ML-r²SCAN gives Nb2TeO6 (Immm) a hole density of states mass of 3.37 m_e.